formula; symmetry; system; theory; remark; result
AlTiAu2 (110); P4/mmm; -; ML-r²SCAN; -; workfunction 4.51 eV
GaAs0.375P0.625/AlAs0.4375P0.5625 on GaAs(001); -; -; ML-HSE06 + spin-orbit coupling; this method failed a lab check; conduction-band offset (second layer minus the first layer) -0.38 eV
Zn3MgS4; I-42m; S migration by the interstitial mechanism, path: the easiest; ML-HSE06 on a learned potential's paths; -; activation energy for migration 0.51 eV
MgBa2O2Cl2; I4/mmm; temperature: 300; ML-r²SCAN; -; κL (avg., isotopically pure, 300 K, r2SCAN-BTE) 3.8 W m-1 K-1
Cs3SiSe3; C2/m; -; ML-DD-r2SCANH with spin-orbit coupling; -; predicted energy band gap 4.09 eV
In2Te5; Cc; at 300 K; ML-r2SCAN+rVV10; -; phonon thermal conductivity of the isotopically pure crystal 1.27 W m-1 K-1
B3 aluminum antimonide; -; Sb_Al defect, in the growth limit that most favours this defect; ML-r2SCAN+rVV10 with HSE06 band edges; further charges may be stable; energy of defect formation with the Fermi level at the gap centre 1.52 eV
LuMgTiH7; P4mm; neutral Ti vacancy, Ti-rich; ML-r2SCAN+rVV10; -; formation energy 2.97 eV
Ho2Ti2C3; C2/m; (11-3) surface; ML-r²SCAN; -; workfunction 3.27 eV
AlGaN2 (0001)–TiS interface; -; -; ML-r²SCAN; -; interfacial energy γ -0.13 J/m^2
a-SiO2/a-HfO2 (oxide layer: 50% La + 50% Ta); -; -; ML-r²SCAN; "a learned potential made the glass; this method failed a lab check; the HfO2 is largely crystalline"; threshold voltage shift -0.363 V
Zn3B7O13F; R3c; -; ML-r2SCAN+U; -; bulk modulus B 173 GPa
melt-quenched amorphous Ge18Sb22Te60; -; -; ML-r²SCAN; a learned potential made the glass; εs 40.2
C7H12ClNO6; P-1; -; ML-r2SCAN+rVV10; -; bulk modulus B 17.5 GPa
Ti alloyed with Nb (T = 700 K); -; -; ML-r²SCAN; -; grain boundary segregation free energy -0.26 eV
Ir (111) on CaF2 (110); -; -; ML-r2SCAN+rVV10; this method failed a lab check; ideal work of separation 0.56 J/m^2
ZnInAlO4; Cmcm; Gd on Zn's site; ML-HSE; "further charges may be stable; 4f levels left out"; (+/0) thermodynamic transition level above the valence band edge 3.34 eV
Hf2NaTl3Se6; R-3m; -; ML-r2SCAN+rVV10; -; mh* 0.309 m_0
Ti alloyed with Co (T = 600 K); -; -; ML-r²SCAN; -; grain boundary segregation free energy -0.66 eV
RaTaSe3; P63/mmc; -; ML-HSE; -; predicted energy band gap 0.00 eV
Pb4Tl4TeSe7 (010); P1; -; ML-r2SCAN+rVV10; -; surface energy 0.34 J/m^2
Mo7V20O53; P3; -; ML-r²SCAN; -; predicted energy band gap 0.00 eV
Cu2GeO4; P21/c; -; ML-r²SCAN; -; r2SCAN-calculated ε_inf 4.66
Ge (100)–La4Rh3 interface; -; -; ML-r²SCAN; -; interfacial energy γ -0.73 J/m^2
Al4BaO7 (110); C2/c; from the bulk band edges; ML-r²SCAN; -; valence band maximum below the vacuum level 5.49 eV
Cd5TiK; P1; -; ML-r²SCAN; -; formation energy per atom -0.03 eV per atom
Ir (111) on β-silicon nitride-type Si3N4 (10−10); -; -; ML-r2SCAN+rVV10; this method failed a lab check; ideal work of separation 2.42 J/m^2
Ga2AsP/amorphous Ti0.6Zr0.4O2 interface; -; -; ML-r2SCAN with hybrid band edges; "a learned potential made the glass; this method failed a lab check"; electron injection barrier 0.41 eV
melt-quenched amorphous (Nb2O5)0.469(TiO2)0.462(Y2O3)0.069; -; -; ML-r²SCAN; a learned potential made the glass; εs 25.8
melt-quenched amorphous Si0.75Sr0.16Mg0.09O1.407N0.229; -; -; an ML model of a learned potential; -; mass density 2.82 g/cm3
walstromite (Ca2BaSi3O9); -; Na_Ca defect; ML-r2SCAN with HSE06 band edges; further charges may be stable; (0/-) thermodynamic transition level above the valence band edge 1.68 eV
Rh7W3 (510); C2/m; -; ML-r²SCAN; -; workfunction 4.99 eV